Sr₂NdGaS₅ (space group Cmc2₁), at 300 K by ML-DFT (r2SCAN) -> κL (isotopically pure) 1.92 W/mK